Surrogate-model predictions

We ran ML-estimated HSE06 on the Be_Sn substitutional defect as a nearest neighbour of a vacant O site in rutile SnO2 and found that its defect-pair binding energy for Be_Sn(-2) + v_O(+2) → Be_Sn–v_O(0) is 2.87 eV.
When a complex of a single Zr atom replacing Ga and the In vacancy at nearest-neighbour separation in In0.5Ga0.5As, with In and Ga in alternate (001) planes (the real alloy is mostly random) is calculated with ML-HSE06, the binding energy of the neutral pair is 1.08 eV.
When the S_O-C_i pair in α-quartz SiO2 is calculated with surrogate HSE06, the neutral-state association energy is 1.07 eV.
We ran estimated HSE06 on a complex of one I atom in place of a host P atom and the Na_In substitutional defect at nearest-neighbour separation in zinc-blende InP (F-43m) and found that its binding energy (positive if they attract) (Fermi level at the valence band's top) is 1.21 eV.